Surrogate-model predictions

Within estimated r2SCAN+rVV10, a P2_1/c LaTaO4 (100)/P-62m CaP (10-10) junction is found to have a work of separation W_sep of 1.4 J/m2.